Estimated by a model fitted to DFT

ML-estimated r2SCAN+rVV10 run on Pm3̄m HfRu(110)/Fm3̄m Cu(110) stack finished: work of separation = 3.8 J/m²
ML-estimated r2SCAN+rVV10 run on Fm3̄m GeTe(111)/C2/c Bi₂Se₃O₁₀(100) stack finished: work of separation = 0.3 J/m²
ML-estimated r2SCAN+rVV10 run on Fm-3m CoSi2(110) on Pnma Ir2Si(010) finished: work of separation = 4.4 J/m²
ML-estimated r2SCAN+rVV10 run on Fm3̄m Li₂S(111)/Fd3̄m C(110) stack finished: work of separation = 0.6 J/m²
ML-estimated r2SCAN+rVV10 run on Fm3̄m VN(100)/P4/mmm MnAl(001) stack finished: work of separation = 4.1 J/m²
ML-estimated r2SCAN+rVV10 run on P4/mmm FePd(101)/I4/mmm Ba₄Sb₂O(001) stack (remark: this method failed a lab check: work of separation) finished: work of separation = 1.3 J/m²
ML-estimated r2SCAN+rVV10 run on Cmcm ZrTe₅(010)/Im3̄m Nb(110) stack finished: work of separation = 1.8 J/m²
ML-estimated r2SCAN+rVV10 run on Pm-3m YAg(110) on P63/mmc Co(0001) finished: work of separation = 3.1 J/m²
ML-estimated r2SCAN+rVV10 run on Fm3̄m ErSb(100)/Fm3̄m PbF₂(111) stack (remark: this method failed a lab check: work of separation) finished: work of separation = 0.9 J/m²
ML-estimated r2SCAN+rVV10 run on Fm3̄m K₂S(110)/Cmc2₁ Si₂N₂O(110) stack finished: work of separation = 1.5 J/m²
ML-estimated r2SCAN+rVV10 run on P3121 Te(10-10) on I-42m Cu2CdSiTe4(110) finished: work of separation = 0.4 J/m²
ML-estimated r2SCAN+rVV10 run on Pnnm InS(100)/P4₂/ncm AuI(001) stack finished: work of separation = 0.1 J/m²